Output of a DFT surrogate for materials that may not exist

We ran ML-r2SCAN on Sr3Ge2Sb2 (P4/mmm) and found that its plasma energy ħω_p is 3.23 eV.
We ran ML-r2SCAN+rVV10 on the 3R-HfS2 bilayer (remark: this method failed a lab check) and found that its work of separation is 0.273 J m⁻².